Estimates from a network trained on simulations for materials that may not exist (not calculations)

ML-r2SCAN predicts that InAgTeBr5 (C2/c) has an ε_elec from r2SCAN of 4.99.